## Al2O3–largely disordered HfIr interface
ML-r2SCAN meta-GGA results
remark: a learned potential made the glass
W_sep (unrelaxed): 3.99 J m-2

## Ba8Sn2Ge in C2/m, (100) surface
ML-RPBE results
RPBE ΔE_ads(*H): -0.55 eV

## β-Al0.5In0.25Ga1.25O3/β-Al0.5In0.5GaO3 on β-Ga2O3(−201)
an ML model of a dielectric-dependent hybrid + SOC results
remark: this method failed a lab check
valence band offset of β-Al0.5In0.25Ga1.25O3 with respect to β-Al0.5In0.5GaO3: -0.26 eV

## Fm-3m KCl(110) on I4/mcm BaTe2(100), fit 2
ML-r2SCAN+rVV10 with HSE06 band edges results
valence band offset of KCl with respect to BaTe2: -4.15 eV

## CuPd5S8 (100) in F-43m, no. 216
ML-RPBE results
RPBE adsorption energy of OOH: 4.22 eV

## cubic ErMg(100)/hexagonal MoTe2(0001) interface
ML-r2SCAN+rVV10 results
remark: this method failed a lab check
work of separation W_sep: 1.32 J m-2

## C21H16OS in P-1, no. 2
ML-r2SCAN meta-GGA results
static relative permittivity: 3.98

## MgPm2Te4 in P21/m, (001) surface
an ML model of the study of adsorption in HSE06+D4 (starting from r2SCAN+rVV10's structures) results
ΔE_ads(CO) at the HSE06-D4 level: -0.58 eV

## TaNbWMn in P4mm, no. 99
ML-r2SCAN meta-GGA results
predicted energy gap: 0.00 eV

## AlP in P63mc, Si on P's site
ML-DD-RSH-CAM results
remark: further charges may be stable
trap level E_t − E_v (0/−1): 0.83 eV

## Ca8CuZn2 (100) in C2/m, no. 12
ML-r2SCAN meta-GGA results
surface energy per unit area: 0.56 J m-2

## In4Sb3La in I-42m, no. 121
ML-r2SCAN meta-GGA results
room-temperature resistivity: 92 μΩ-cm

## K2LiPS4 in I4mm
ML-r2SCAN+rVV10 results
average electron effective mass: 0.79 m0

## amorphous As72La22Ta6 oxide
an ML model of a learned potential results
dens.: 4.51 g/cm³

## Zn5Sc4As4S5 in Imm2, no. 44
ML-r2SCAN+rVV10 results
bulk elastic modulus: 75 GPa

## amorphous Ga11Si43Se46
ML-r2SCAN+rVV10 results
remark: a learned potential made the glass
E_form: -0.24 eV per atom